Estimates, from a fitted model

For each compound: ML-estimated bandgap [eV]; ML-estimated Debye temperature θ_D [K]; ML-estimated highest phonon frequency [cm⁻¹]
NiZnPdO4: 1.89 420 624
Al1.32Ga0.68HgSe4: 2.33 210 385
SrTmLiSe3: 3.01 250 253
Al0.37Ga0.63AgO2: 2.65 410 712
Ce4Ta2O11: 2.63 370 719
GdEr3S6: 2.09 280 340
Al0.21In0.79CuS2: 1.71 290 426
LiMgV0.3P0.7O4: 3.66 650 1117
Sm6Mn3CrS3O21: 2.85 390 1055
Cs2In3AgSe6: 1.79 150 238
YIO: 4.64 220 524
In0.06Ga0.94Sb: 0.65 260 227
Mn1.52Cd0.48ZnSb2: 0.48 210 196
NaH3Ir2O6: 0.67 360 1852
Rb3GaSCl2O4: 5.32 220 1040
Tb3Nb2Co9O21: 1.67 460 763
K2Ga2S5: 2.99 230 445
Ce1.95La0.05O3: 2.54 360 452
Al0.135Ga0.365In0.5P0.95As0.05: 2.01 360 420
PbSb0.9Ga0.1O2I: 2.49 170 600
Cs2Ti0.78Sn0.22I6: 0.90 100 218
Mn4Ta2O8.55Se0.45 (P-3c1): 3.22 400 779
Cs2Cd3Te3.88S0.12: 2.42 130 197
Ba2GdSb2Br13: 3.22 140 194